Estimates, from a fitted model

# ML-estimated bandgap [eV]; ML-estimated volume per atom [Å³]; ML-estimated total thermal conductivity [W/(m K)]; ML-estimated Debye temperature Θ_D [kelvin]; ML-estimated highest optical mode frequency [cm⁻¹]
Pr(AuTe)<sub>3</sub>: 0.45, 27, 0.78, 148, 170
BiSI<sub>0.96</sub>Br<sub>0.04</sub>: 1.6, 30, 0.70, 137, 280
Bi<sub>13</sub>Te<sub>17</sub>O<sub>3</sub>: 0.28, 31, 0.9, 155, 250
La<sub>0.97</sub>Bi<sub>0.03</sub>S<sub>3</sub>: 2.1, 23, 1.8, 273, 460
BaGa<sub>2</sub>SiTe<sub>6</sub> (P1, no. 1): 1.5, 33, 0.64, 172, 390
Na<sub>0.05</sub>K<sub>0.95</sub>ClO<sub>4</sub>: 8.0, 15.1, 1.6, 263, 1100
In0.53Ga0.37Al0.1As0.3Sb0.7: 0.51, 29, 2.9, 243, 320
NaMn<sub>5</sub>H<sub>10</sub>O<sub>12.35</sub>S<sub>0.65</sub>: 4.0, 9.7, 1.7, 427, 3200